# Estimates from a network trained on simulations for possibly hypothetical materials (not simulated directly)

Compound  Symmetry  Theory  Im ε_inter at ħω = 2 eV
Ta9Ti2Nb3W10  P42/mmc  ML-r2SCAN  20.6